# ML estimates for known or invented materials (not first-principles results)

Compound & Method & Remark & Result \\
\hline
MoSe$_{2}$ (0001)/PbS (100) heterointerface, lattice match 2 & ML-r²SCAN+rVV10 with HSE06 band edges & - & valence-band edge of MoSe$_{2}$ above that of PbS -0.79 eV \\
hexagonal CuI (10$\bar{1}$0)/Ag$_{2}$BaGeS$_{4}$ (100) heterointerface & ML-r²SCAN+rVV10 with HSE06 band edges & - & valence-band edge of CuI above that of Ag$_{2}$BaGeS$_{4}$ 0.18 eV \\
Gd$_{2}$Sn$_{2}$O$_{7}$ (110)/ZnSe (100) heterointerface & ML-r²SCAN+rVV10 with HSE06 band edges & 4f levels left out & valence-band edge of Gd$_{2}$Sn$_{2}$O$_{7}$ above that of ZnSe -2.24 eV \\
R-3m Sr3V2O8(0001) on P213 RuSi(110) & ML-r²SCAN+rVV10 with HSE06 band edges & - & valence-band edge of Sr$_{3}$V$_{2}$O$_{8}$ above that of RuSi -3.68 eV \\
I-42d AgInSe2(110) on P4/nmm NaMgAs(001) & ML-r²SCAN+rVV10 with HSE06 band edges & - & valence-band edge of AgInSe$_{2}$ above that of NaMgAs -0.71 eV \\
cubic La$_{2}$O$_{3}$ (110)/NbBO$_{4}$ (100) heterointerface & ML-r²SCAN+rVV10 with HSE06 band edges & - & valence-band edge of La$_{2}$O$_{3}$ above that of NbBO$_{4}$ 1.05 eV \\
CdF$_{2}$ (110)/Ca$_{2}$Al$_{2}$O$_{5}$ (110) heterointerface & ML-r²SCAN+rVV10 with HSE06 band edges & - & valence-band edge of CdF$_{2}$ above that of Ca$_{2}$Al$_{2}$O$_{5}$ -3.33 eV \\
P21/c La2SiO5(010) on P63/mmc MoTe2(0001) & ML-r²SCAN+rVV10 with HSE06 band edges & - & valence-band edge of La$_{2}$SiO$_{5}$ above that of MoTe$_{2}$ -1.88 eV \\